Surrogate-model predictions

When the Cu_i-Na_i complex in baddeleyite-type HfO2 is calculated with estimated HSE06, the fixed-charge binding energy for Cu_i(-1) + Na_i(+1) → Cu_i–Na_i(0) is 0.63 eV. We ran surrogate HSE06 on the Fe_Ga-Te_O complex in beta-Ga2O3 [C2/m] and found that its fixed-charge binding energy for Fe_Ga(0) + Te_O(+4) → Fe_Ga–Te_O(+4) is 0.37 eV.